Machine-learning estimates, not calculations

With ML-HSE06, we obtain for a nearest-neighbor pair of an extra, interstitial nitrogen atom and substitutional silicon on the zirconium sublattice in m-ZrO2 a neutral binding energy of 1.18 eV. With ML-HSE06, we obtain for the 1NN complex of substitutional Te on the N site with substitutional La on the Si site in orthorhombic Si2N2O (remark: shallow levels aren't counted) a 0/-2 level relative to the VBM of 5.63 eV. Calculations on a nearest-neighbor pair of F replacing an O atom and Cu in place of one In atom in bixbyite In2O3 with ML-HSE06 yield a binding energy (positive if they attract) (Cu_In(0) + F_O(+1) → Cu_In–F_O(+1)) of 0.41 eV. With ML-predicted HSE06, we obtain for a complex of Zr replacing a Ga atom and a N_i interstitial in β-Ga2O3 (space group C2/m) (remark: shallow levels aren't counted) a +3/+2 thermodynamic level (from VBM) of 0.76 eV. With ML-estimated HSE06, we obtain for B on Zn's site next to Re on Ga's site in InGaZnO4 (space group P2/m) (an ordered alloy) a binding energy (positive if they attract) (Fermi level at the valence band's top) of -0.68 eV. Calculations on Lu_Ti + V_Ti complex in TiN (space group Fm-3m) (rock-salt) with ML-predicted r2SCAN yield a migration barrier of 4.29 eV. With ML-HSE06, we obtain for an extra Cr atom between lattice sites adjacent to N on the O sublattice in theta-Al2O3 (space group C2/m) a binding energy (positive if they attract) (N_O(0) + Cr_i(+2) → N_O–Cr_i(+2)) of 1.65 eV. With ML-r2SCAN, we obtain for migration of interstitial germanium in HfSiO4 (space group I41/amd) (zircon-type, charge +2) a hopping barrier for long-range diffusion of 0.94 eV. With estimated r2SCAN, we obtain for vacancy-mediated N_P (V_P partner) carrying total charge -2 in GaP (zinc-blende) a migration energy of 2.69 eV. Calculations on a single Cl atom replacing Ge with Si occupying one Ge site as its nearest neighbour in germanium with ML-estimated HSE06 yield a fixed-charge binding energy (q = 0) of 0.27 eV. With ML-predicted HSE06, we obtain for Sr at a site normally held by B directly beside Li at a site normally held by B in BN (space group F-43m) (remark: shallow levels aren't counted) a transition level for 0/-1 relative to the VBM of 1.57 eV. Calculations on the O_C-Co_i pair in diamond (C) with estimated HSE06 yield a binding energy (Fermi level at the conduction band's bottom) of 4.36 eV. With ML-estimated HSE06, we obtain for the Cd_Al substitutional defect immediately neighbouring Cd occupying one Al site in wurtzite AlN (space group P63mc) a stabilization energy of the pair in Cd_Al(0) + Cd_Al(0) → Cd_Al–Cd_Al(0) of 0.19 eV. Calculations on As migration by the vacancy mechanism in Ru (space group P63/mmc) (hcp, on Ru's site, paired with a vacancy of Ru) with estimated r2SCAN yield a hopping barrier for long-range diffusion of 2.05 eV. Calculations on the Ga_Ti-N_O pair in rutile TiO2 with ML-predicted HSE06 yield a binding energy (positive if they attract) (Ga_Ti(-1) + N_O(+4) → Ga_Ti–N_O(+3)) of 0.7 eV. With ML-r2SCAN, we obtain for the +4 state of the Ta interstitial in ZnTe (space group F-43m) (zinc-blende) a migration barrier of 1.59 eV. Calculations on the S_N-Cu_i pair in wurtzite GaN with ML-predicted HSE06 (remark: shallow levels aren't counted) yield a location of ε(+2/0) above the valence band edge of 2.57 eV. Calculations on F on O's site next to interstitial C in HfZrO4 (space group Pc) (an ordered alloy) with ML-estimated HSE06 yield a binding energy (positive if they attract) (F_O(+1) + C_i(+1) → F_O–C_i(+2)) of -0.03 eV. With ML-HSE06, we obtain for Cu on Hf's site next to Sr on Hf's site in monoclinic HfO2 a binding energy for all-neutral constituents of 1.51 eV. With ML-estimated HSE06, we obtain for the O-on-S substitution paired with Be at an interstitial site at nearest-neighbour distance in bulk 2H-WS2 a binding energy of the 0 complex of 0.27 eV. With estimated HSE06, we obtain for the +4 state of Hf interstitial in ZrSiO4 (space group I41/amd) (zircon-type) a long-range migration barrier of 1.18 eV. Calculations on N on P's site next to Ti on In's site in ZB InP with surrogate HSE06 (remark: shallow levels aren't counted) yield a E(+1/0) − E_VBM of 0.81 eV. With ML-predicted HSE06, we obtain for a complex of a vacancy on the Ga site and an extra, interstitial Co atom in CuAu-I ordered InGaAs2 (an ordered alloy) a binding energy with pair and constituents neutral of 2.36 eV. Calculations on the Co_i-Fe_i pair in silicon with ML-HSE06 yield a Fermi-level-dependent binding energy at the conduction band's bottom of 0.34 eV. With ML-predicted r2SCAN, we obtain for the S_O–V_O complex with charge +2 in SnO (space group P4/nmm) (tetragonal) a diffusion barrier of 1.53 eV. Calculations on the interstitial Mn atom, q = 0 in CdTe (zinc-blende) with ML-predicted r2SCAN yield a migration energy of 0.37 eV. Calculations on a nearest-neighbor pair of gallium in place of one strontium atom and cadmium replacing a strontium atom in antiferrodistortive SrTiO3 with ML-estimated HSE06 (remark: shallow levels aren't counted) yield a +2/+1 level, VBM-referenced of 0.35 eV. Calculations on the interstitial Ta atom in the +2 charge state in zinc-blende GaAs with ML-predicted r2SCAN yield a migration barrier of 1.82 eV. Calculations on Sc on Si's site next to interstitial N in 4H-SiC (space group P63mc) with surrogate HSE06 yield a binding energy of the pair in charge state +2 of 1.35 eV. With surrogate HSE06, we obtain for Ge on Mg's site next to Sb on Mg's site in rock-salt MgO a binding energy (positive if they attract) (between neutral defects) of 0.68 eV. With ML-HSE06, we obtain for interstitial Cl beside P on the O site in cassiterite (SnO2) (remark: shallow levels aren't counted) a ε(+2/+1) referenced to the valence band edge of 1.7 eV. Calculations on a nearest-neighbor pair of hafnium on the lanthanum site and beryllium in place of one aluminum atom in rhombohedral LaAlO3 (space group R-3c) with estimated HSE06 yield a Fermi-level-dependent binding energy at the valence band's top of -0.1 eV.